However they are worded, all statements below give machine-learned estimates of the named method's results, not calculations or measurements. Some random noise has been added.

For a system consisting of the Ru_Ga-Re_Ga complex in cubic GaAs, the ML-predicted HSE06 pairing energy for neutral defects (energy released on pairing) is 0.4 eV.
Our ML-predicted HSE06 estimate of the defect-pair binding energy (all species neutral, positive for attraction) for substitutional Y on the Mo site with Zr occupying one Mo site as its nearest neighbour in 1L-MoS2 is about 0.5 eV.
The binding energy Eb (isolated defects minus complex) for neutral pair from neutral constituents for an In atom occupying a Zr lattice site neighboring a C atom occupying an O lattice site in zircon (ZrSiO4), according to ML-predicted HSE06, is about 1.6 eV.
[ML-predicted HSE06] The binding energy (positive if they attract) (between neutral defects) for F on O's site next to interstitial F in β-Ga2O3 (C2/m) is 2.70 eV.
The ML-predicted HSE06 binding energy (positive if they attract) (between neutral defects) for the (N_{i}–Ta_{i}) defect complex in B3 AlAs is 3.1 eV.
With ML-predicted HSE06, the pair binding energy (isolated defects minus complex) for neutral defects for the Li–vacancy complex (Liᵢ–V_O) in baddeleyite (ZrO₂) is about 0.8 eV.
For a system consisting of Fe on In's site next to interstitial F in bixbyite In2O3 (Ia-3), the ML-predicted HSE06 association energy (> 0 is attractive) for neutral pair from neutral constituents is 1.4 eV.
Within ML-predicted HSE06, the E_b (neutral pair from neutral constituents, energy released on pairing) for a pair made of carbon substituting for arsenic and an iron interstitial defect in zincblende AlAs (F-43m, #216) comes to about 1.8 eV.
We report the ML-predicted HSE06 pairing energy (positive means attraction) for neutral defects for Cd on Zn's site next to interstitial Ta in wurtzite ZnO (P63mc) as 0.9 eV.
For the vacancy-O pair (Va_Si–O_i) in alpha-quartz SiO2 (P3_221, No. 154), the ML-predicted HSE06 binding energy of the complex (positive = bound) for neutral pair from neutral constituents is 4.37 eV.
For reference, the ML-predicted HSE06 association energy (energy released on pairing, with all species neutral) for the 1NN complex of one Li atom adsorbed on the sheet with one Cr atom adsorbed on the sheet in 1L-MoS2 is about 1.9 eV.
The entry for the Ru_{i}–Ag_{i} complex in gallium arsenide records the ML-predicted HSE06 binding energy of the complex for neutral defects (energy released on pairing) as 0.3 eV.
The binding energy Eb (isolated defects minus complex) for neutral pair from neutral constituents obtained with ML-predicted HSE06 for Bi at the C position next to Se at the C position (Bi_C–Se_C) in 3C-SiC (F4̄3m, cubic) is 0.0 eV.
The Eb (energy cost of separating the pair) for neutral defects that ML-predicted HSE06 assigns to a vacancy of Ga next to B on Ga's site in zinc-blende GaP (F-43m) is 0.4 eV.
Density functional theory with ML-predicted HSE06 puts the Eb (energy cost of separating the pair) for neutral pair from neutral constituents for boron at an interstitial site adjacent to a bismuth-for-oxygen substitution in wurtzite ZnO at 1.26 eV.
Within the ML-predicted HSE06 approximation, the E_bind (positive = bound) for neutral defects for a defect pair of Bi on the O site and Sn on the Ce site (Bi_O–Sn_Ce) in ceria (ceric oxide) (Fm-3m) takes the value 4.10 eV.
